According to ML-vdW-DF-cx, Al4GaN5 (P21) has a predicted energy gap of 3.76 eV.
At the ML-r2SCAN level, Ru4ScTa3 (Pmmm) shows a predicted energy gap of 0.00 eV.